| compound | method | remark | valence-band offset (first layer minus the second layer) [eV] |
|---|---|---|---|
| InAs0.5P0.5/InAs0.875P0.125 on AlAs0.125Sb0.875(001) | ML-HSE06 + SOC | this method failed a lab check | -0.1 |
| Al<sub>0.6875</sub>In<sub>0.3125</sub>N/Al<sub>0.8125</sub>In<sub>0.1875</sub>N heterojunction, (10−10) orientation, at the in-plane lattice constant of Al<sub>0.9375</sub>Ga<sub>0.0625</sub>N | ML-HSE06 + SOC | this method failed a lab check | 0.3 |
| In<sub>0.1875</sub>Ga<sub>0.8125</sub>As<sub>0.9375</sub>P<sub>0.0625</sub>/Sn<sub>0.09375</sub>Si<sub>0.90625</sub> heterojunction, (001) orientation, at the in-plane lattice constant of Si | ML-HSE06 + SOC | this method failed a lab check | 0.2 |
| AlSb<sub>0.5625</sub>P<sub>0.4375</sub>/InP heterojunction, (110) orientation, at the in-plane lattice constant of GaAs | ML-HSE06 + SOC | this method failed a lab check | 0.4 |
| In<sub>0.5</sub>Al<sub>0.3125</sub>Ga<sub>0.1875</sub>As/Cd<sub>0.875</sub>Mg<sub>0.125</sub>S<sub>0.3125</sub>Se<sub>0.6875</sub> heterojunction, (001) orientation, at the in-plane lattice constant of GaAs | ML-HSE06 + SOC | this method failed a lab check | 0.9 |
| In0.625Al0.375As/In0.4375Al0.5625As0.625P0.375 on InP(001) | ML-HSE06 + SOC | this method failed a lab check | 0.2 |
| Al0.5Ga0.5P/AlP on GaAs0.375P0.625(001) | ML-HSE06 + SOC | this method failed a lab check | 0.3 |
| In<sub>0.3125</sub>Ga<sub>0.6875</sub>As<sub>0.75</sub>Sb<sub>0.25</sub>/In<sub>0.75</sub>Ga<sub>0.25</sub>As<sub>0.8125</sub>P<sub>0.1875</sub> heterojunction, (001) orientation, at the in-plane lattice constant of InP | ML-HSE06 + SOC | this method failed a lab check | 0.3 |
| Al<sub>0.625</sub>In<sub>0.375</sub>P/Zn<sub>0.75</sub>Hg<sub>0.25</sub>Se heterojunction, (001) orientation, at the in-plane lattice constant of GaAs | ML-HSE06 + SOC | this method failed a lab check | -0.2 |
| GaP/ZnSe heterojunction, (001) orientation, at the in-plane lattice constant of GaAs | ML-HSE06 + SOC | this method failed a lab check | 0.6 |
| Sn<sub>0.03125</sub>Ge<sub>0.96875</sub>/Zn<sub>0.4375</sub>Hg<sub>0.5625</sub>Se heterojunction, (110) orientation, at the in-plane lattice constant of In<sub>0.125</sub>Al<sub>0.25</sub>Ga<sub>0.625</sub>As | ML-HSE06 + SOC | this method failed a lab check | 0.8 |
| AlAs0.8125Sb0.1875/In0.25Al0.75As on GaAs(001) | ML-HSE06 + SOC | this method failed a lab check | 0.2 |